Estimates for ideal, clean interfaces

| crystal | theory | remark | ideal work of separation [J/m^2] |
|---|---|---|---|
| MnO(100) [Fm3̄m] with a Co₂FeAl(110) [Fm3̄m] overlayer | estimated r²SCAN+rVV10 | this method failed a lab check: work of separation | 1.43 |
| SrIn₂O₄(100) [Pnma] with an YOF(011̄2) [R3̄m] overlayer | estimated r²SCAN+rVV10 | - | 1.06 |
| Fd-3m PrMg2(100) on I-43m Li3NbO4(100) | estimated r²SCAN+rVV10 | this method failed a lab check: work of separation | 1.07 |
| Cmcm HfSi2(010) on I4/mmm TiAl3(112) | estimated r²SCAN+rVV10 | - | 3.61 |
| LaScO₃(100) [Pnma] with a Ta(110) [Im3̄m] overlayer | estimated r²SCAN+rVV10 | this method failed a lab check: work of separation | 2.12 |
| BaF₂(111) [Fm3̄m] with a Cr₅B₃(112) [I4/mcm] overlayer | estimated r²SCAN+rVV10 | this method failed a lab check: work of separation | 1.01 |
| SnSe(111) [Cmcm] with an YH₂(111) [Fm3̄m] overlayer | estimated r²SCAN+rVV10 | this method failed a lab check: work of separation | 1.33 |
| Im-3m Ta(100) on P6422 TaSi2(0001) | estimated r²SCAN+rVV10 | - | 4.57 |
| BaZrO₃(110) [Pm3̄m] with a MgF₂(110) [P4₂/mnm] overlayer | estimated r²SCAN+rVV10 | - | 0.94 |
| P4/nmm ZrSiSe(001) on P-43m Cu3TaSe4(100) | estimated r²SCAN+rVV10 | this method failed a lab check: work of separation | 0.47 |
| K₃Sb(0001) [P6₃/mmc] with a LiNbO₂(0001) [P6₃/mmc] overlayer | estimated r²SCAN+rVV10 | - | 0.98 |
| TeO₂(110) [P4₁2₁2] with a MgBr₂(0001) [P3̄m1] overlayer | estimated r²SCAN+rVV10 | - | 0.17 |
| Pm-3m NbRh3(100) on Pm-3m TbHg(111) | estimated r²SCAN+rVV10 | - | 3.59 |
| Cmcm Ca3VN3(100) on Pca21 ZrO2(100) | estimated r²SCAN+rVV10 | - | 1.4 |
| F-43m CdSe(100) on F-43m GaSb(100) | estimated r²SCAN+rVV10 | - | 1.04 |
| K₂Te(110) [Fm3̄m] with a Ga₂AsP(100) [P4̄m2] [zincblende (110)] overlayer | estimated r²SCAN+rVV10 | - | 0.61 |